ML-r2SCAN+rVV10 gives glassy silicon boron phosphorus oxide (B/(Si+B+P) = 0.41, P/(Si+B+P) = 0.17) (remark: a learned potential made the glass) a mass density of 2.15 g/cm3.
ML-r2SCAN+rVV10 gives amorphous Ta57Y43 oxide (remark: a learned potential made the glass) a mass density of 7.05 g/cm3.